Machine-learning estimates, not calculations

Calculations on Mg on Sn's site next to interstitial Cr in rutile SnO2 (P42/mnm) with surrogate hybrid DFT (HSE06) (remark: shallow levels aren't counted) yield a transition level ε(+/0) measured from the VBM of 2.42 eV.
Calculations on the N_Si-O_N associate in beta-trisilicon tetranitride with surrogate hybrid DFT (HSE06) (remark: shallow levels aren't counted) yield a transition level ε(+/0) measured from the VBM of 1.34 eV.
Calculations on Na on Ge's site next to interstitial H in α-quartz GeO2 (P3121) with ML-estimated hybrid DFT (HSE06) (remark: shallow levels aren't counted) yield a transition level ε(0/-) measured from the VBM of 2.29 eV.
Calculations on the Be_Hf-Y_Hf associate in zircon-type hafnium(IV) silicate with ML-estimated hybrid DFT (HSE06) (remark: shallow levels aren't counted) yield a transition level ε(-/2-) measured down from the CBM of 5.53 eV.
With ML-predicted hybrid DFT (HSE06), we obtain for the P_F-Hᵢ associate in cubic calcium difluoride (remark: shallow levels aren't counted) a transition level ε(5+/3+) measured from the VBM of 2.45 eV.
With surrogate hybrid DFT (HSE06), we obtain for the Nb_Hf-Cuᵢ associate in monoclinic hafnium(IV) oxide an Eb (neutral defects, positive = bound) of 1.23 eV.
With ML-hybrid DFT (HSE06), we obtain for the N_O-Se_O associate in cubic yttrium sesquioxide (Ia3̄) an Eb (N_O[4+] + Se_O[+] → (N_O–Se_O)[5+], positive = bound) of 0.44 eV.
With surrogate hybrid DFT (HSE06), we obtain for the Li_Al-Na_Al associate in corundum (aluminum(III) oxide) an Eb (Li_Al[2-] + Na_Al[-] → (Li_Al–Na_Al)[3-], positive = bound) of -0.11 eV.